ML estimates for real and hypothetical materials (not simulated directly)

With ML-DFT-HSE06, we obtain for Sc$_{i}$ in AgScSe$_2$ (P$\bar{4}$2$_1$m) (remark: further charges may be stable) a (+/0) donor level above the valence band of 1.48 eV.

With ML-HSE06+D3, we obtain for LaCe$_3$Y$_2$Se$_3$S$_6$ (Pnma) a ΔH$_f$ of -2.36 eV atom⁻¹.

With ML-r2SCAN with HSE06's shift, we obtain for amorphous Al$_{65}$Ti$_7$As$_{17}$Se$_{11}$ (at.%) (remark: a learned potential made the glass; this method failed a lab check) an estimated optical gap E$_{opt}$ from Tauc extrapolation of 2.01 eV.

Calculations on the In$_{0.1875}$Ga$_{0.8125}$As$_{0.6875}$Sb$_{0.3125}$–Al$_{0.4375}$Ga$_{0.5625}$As$_{0.125}$Sb$_{0.875}$ heterointerface, pseudomorphic on InP(001) with ML-HSE06 with spin–orbit coupling (remark: this method failed a lab check) yield a conduction-band offset (second layer minus the first layer) of 0.70 eV.

With ML-r2SCAN+rVV10, we obtain for Sc$_3$Zr$_2$S$_8$ (C2/m) an estimated electronic band gap of 0.00 eV.

With ML-r2SCAN+rVV10 with HSE06 band edges, we obtain for the ZnO(10$\bar{1}$0)/BaS$_3$(101) interface a valence-band offset (film minus the substrate) of -1.17 eV.

Calculations on P4/mmm NbIr(110) on I4/mcm Ni2B(110) with ML-r2SCAN+rVV10 (remark: this method failed a lab check) yield an interfacial work of separation of 5.10 J m⁻².

Calculations on Zn2CuW2S6O3 (C2/m) with ML-DFT-r2SCAN yield an estimated electronic band gap of 0.16 eV.

Calculations on Sb$_2$Te$_2$Se (C2/m) with ML-DFT-HSE06 yield an estimated electronic band gap of 0.57 eV.

With ML-DFT-r2SCAN, we obtain for Ag$_3$In$_{13}$ (P4/mmm) a Drude plasma frequency of 7.59 eV.

With ML-r2SCAN+rVV10, we obtain for the (110) surface of Rb$_6$As$_2$Se$_7$ (C2) a surface energy per unit area of 0.27 J m⁻².

With ML-DFT-r2SCAN, we obtain for the (210) surface of TiIn$_2$Si (P4$_2$/mmc) a work function of 4.12 eV.

With ML-r2SCAN+rVV10 with HSE06 band edges, we obtain for P63/mmc InSe(0001) on I4/mmm Ba2HfS4(001) a valence-band offset (film minus the substrate) of -0.44 eV.

With ML-DFT-r2SCAN, we obtain for Y$_3$FeGe$_7$ (Fm$\bar{3}$m) an estimated electronic band gap of 0.00 eV.

Calculations on TlPbCl3 (Pnma) with ML-DD-r2SCANH with spin-orbit coupling yield an estimated electronic band gap of 4.11 eV.

With ML-DFT-r2SCAN, we obtain for a dilute Ga solute in Ru (P63/mmc) a solution energy relative to the elemental solute of -0.06 eV.

With ML-DFT-r2SCAN, we obtain for neutral V$_{P}$ in Be$_2$GeSnP$_4$ (I$\bar{4}$) (P-rich) a formation enthalpy of 2.28 eV.

With ML-r2SCAN with HSE06 band edges, we obtain for a Pd$_2$B/Ge(111) Schottky contact (remark: this method failed a lab check) a Φ$_{Bn}$ of 0.63 eV.

Calculations on PdCoO$_2$(01$\bar{1}$5) on a GeSe(001) substrate with ML-r2SCAN+rVV10 with HSE06 band edges (remark: this method failed a lab check) yield a Φ$_{Bn}$ of 0.82 eV.

With ML-DFT-r2SCAN, we obtain for dicalcium silicide (Pnma) (remark: without LO-TO splitting) a highest-frequency Γ mode without LO–TO splitting of 276 cm-1.

With ML-HSE06 with spin–orbit coupling, we obtain for the InSb$_{0.3125}$P$_{0.6875}$–Mg$_{0.5625}$Cd$_{0.4375}$S heterointerface, pseudomorphic on InP(001) (remark: this method failed a lab check) a conduction-band offset (second layer minus the first layer) of 0.41 eV.

With ML-DFT-r2SCAN, we obtain for CePtIn$_4$ (Cmcm) a resistivity ρ at 300 K of 30.7 micro-ohm cm.

With ML-r2SCAN+rVV10, we obtain for amorphous Si$_{0.53}$Al$_{0.26}$B$_{0.21}$O$_{0.88}$N$_{0.59}$ (remark: a learned potential made the glass) a formation energy E$_f$ of -2.11 eV atom⁻¹.

With ML-r2SCAN+rVV10, we obtain for PbSe2 (I4/mcm) an estimated electronic band gap of 0.00 eV.